Approximate values: calculated results with some random noise added.

The approximate r2SCAN meta-GGA number for the partition energy (inside Al0.25Ga0.75N less inside GaN) of the Al0.25Ga0.75N/GaN(0001) heterostructure with an interfacial N atom replaced by Se (areal density 2.85 × 10¹⁴ cm⁻²) is about 0.3 eV.
For Bi_Ge or Bi_Si at the Si0.5Ge0.5/Ge(001) heterointerface (areal density 1.55 × 10¹⁴ cm⁻²) (remark: the alloy is an ordered stand-in), the partition energy (inside Si0.5Ge0.5 less inside Ge) at the approximate HSE06 hybrid DFT level of theory is about -0.1 eV.
The entry for interfacial Sn occupying Al or In lattice sites in the In0.5Al0.5As/InP(001) heterostructure (areal density 1.43 × 10¹⁴ cm⁻²) records the approximate HSE06 hybrid DFT partition energy (inside In0.5Al0.5As less inside InP) as -0.03 eV.
The predicted partition energy (inside Si0.5Ge0.5 less inside Si) for F (interstitial) at the boundary between the Si0.5Ge0.5 layer and the underlying Si(110) (areal density 1.19 × 10¹⁴ cm⁻²) (remark: the alloy is an ordered stand-in), using approximate HSE06 hybrid DFT, is -0.05 eV.
This section concerns Cu (interstitial) at the boundary between the Si0.5Ge0.5 layer and the underlying Ge(001) (areal density 1.55 × 10¹⁴ cm⁻²) (remark: another sort of site lies lower; the alloy is an ordered stand-in), whose partition energy (inside Si0.5Ge0.5 less inside Ge) in approximate HSE06 hybrid DFT is -0.36 eV.
The value we adopt for the approximate HSE06 hybrid DFT partition energy (inside Si0.5Ge0.5 less inside Ge) of Sb in place of Ge or Si at the interface of Si0.5Ge0.5 on Ge(001) (1.55×10¹⁴ per cm²) (remark: the alloy is an ordered stand-in) is about -0.09 eV.
The short answer is that the approximate HSE06 hybrid DFT partition energy (inside Ge less inside Si0.25Ge0.75) for Sb in place of Ge or Si at the interface of Ge on Si0.25Ge0.75(001) (1.59×10¹⁴ per cm²) (remark: the alloy is an ordered stand-in) is about -0.13 eV.
If approximate HSE06 hybrid DFT is used for Cl as an interstitial at the interface of Ge on Si0.25Ge0.75(001) (1.59×10¹⁴ per cm²) (remark: another sort of site lies lower; the alloy is an ordered stand-in), the resulting partition energy (inside Ge less inside Si0.25Ge0.75) is 0.27 eV.
Q: What is the approximate r2SCAN meta-GGA partition energy (inside In0.5Al0.5As less inside In0.5Ga0.5As) for an interfacial Cd impurity occupying the Al, Ga or In site in the In0.5Al0.5As-on-In0.5Ga0.5As(001) heterostructure (areal density 1.44 × 10¹⁴ cm⁻²)? A: 0.1 eV.
The approximate r2SCAN meta-GGA data give the partition energy (inside In0.25Ga0.75N less inside GaN) for interfacial Sc occupying Ga or In lattice sites in the In0.25Ga0.75N/GaN(0001) heterostructure (areal density 2.85 × 10¹⁴ cm⁻²) (remark: a nearly equal site gives another shift) as -0.1 eV.
Estimated partition energy (inside Ge less inside Si0.25Ge0.75) for H as an interstitial at the interface of Ge on Si0.25Ge0.75(001) (1.59×10¹⁴ per cm²) (remark: the alloy is an ordered stand-in) (approximate HSE06 hybrid DFT): 0.12 eV.
For the partition energy (inside AlN less inside GaN) for AlN on GaN(0001) with F incorporated interstitially at the interface (areal density 2.85 × 10¹⁴ cm⁻²), the approximate r2SCAN meta-GGA value is about -0.3 eV.
With exchange and correlation described by approximate r2SCAN meta-GGA, the partition energy (inside Al0.25Ga0.75N less inside GaN) for interfacial Si occupying Al or Ga lattice sites in the Al0.25Ga0.75N/GaN(0001) heterostructure (areal density 2.85 × 10¹⁴ cm⁻²) is 0.0 eV.
For interfacial Si occupying Al or In lattice sites in the In0.5Al0.5As/InP(001) heterostructure (areal density 1.43 × 10¹⁴ cm⁻²), approximate r2SCAN meta-GGA gives the partition energy (inside In0.5Al0.5As less inside InP) as 0.2 eV.
